Estimates for ideal, clean interfaces

ML-predicted r2SCAN+rVV10 gives a Pt (001) coating on N-terminated TaN (0001) (tungsten carbide structure) (remark: this method has passed no lab check, and failed one on pairs that react) a reversible work per unit area to separate the interface into two free surfaces of 2.77 J/m².
ML-predicted r2SCAN+rVV10 gives P42/mnm TaO2(110) on R-3m Bi2Se3(0001) (remark: this method failed a lab check: work of separation) a work per unit area to separate the interface into two free surfaces of 0.62 J/m².
ML-predicted r2SCAN+rVV10 gives Cu2GeTe3 (121)/Al (100) a work per unit area to separate the interface into two free surfaces of 1.12 J/m².
ML-predicted r2SCAN+rVV10 predicts that Fm-3m Pd(110) on R-3m PtTe(0001) has a work per unit area to separate the interface into two free surfaces of 2.17 J/m².
ML-predicted r2SCAN+rVV10 gives HfMo2 (100)/Gd3NbO7 (010) (remark: this method failed a lab check: work of separation) a work per unit area to separate the interface into two free surfaces of 1.97 J/m².
ML-predicted r2SCAN+rVV10 predicts that Fm-3m Ag(100) on Fm-3m CdF2(111) (remark: this method failed a lab check: work of separation) has a work per unit area to separate the interface into two free surfaces of 0.71 J/m².
ML-predicted r2SCAN+rVV10 gives Ir (110)/BaAu2P4 (001) (remark: this method failed a lab check: work of separation) a work per unit area to separate the interface into two free surfaces of 3.68 J/m².
ML-predicted r2SCAN+rVV10 gives Ni3N (11-21)/cubic CdS (110) (remark: this method failed a lab check: work of separation) a work per unit area to separate the interface into two free surfaces of 1.6 J/m².